Values estimated by a neural network (not simulated directly).

| Crystal | Symmetry | Method | CBM effective mass [m_0] |
|---|---|---|---|
| MnCa4S5 | P-1 | ML-r²SCAN+rVV10 | 0.7 |
| BaHgSe | P63/mmc | ML-r²SCAN+rVV10 | 0.25 |
| Au2Fe3Mn2MgO10 | P1 | ML-r²SCAN+U | 2.7 |
| Mn(OH)Cl | C2/m | ML-r²SCAN+U+rVV10 | 0.4 |
| Mo2CrNaO8 | Fmm2 | ML-r²SCAN+U | 2.5 |
| ordered Sr0.875Ca0.125HBrO | Pnma | ML-r²SCAN | 0.4 |
| Al2SiTe | I-42d | ML-r²SCAN, without spin-orbit coupling, over all directions | 0.4 |
| Y2Sr3S3O3 | I-42m | ML-r²SCAN, without spin-orbit coupling, over all directions | 0.7 |
| In4CdS8 | P-1 | ML-r²SCAN | 0.3 |
| perovskite VScO3 | - | ML-r²SCAN+U | 5 |
| In4Sb2Te9 | P21/m | ML-r²SCAN, over all directions | 0.3 |
| SnPbAg2Cl6 | R3 | ML-r²SCAN+rVV10 | 1.5 |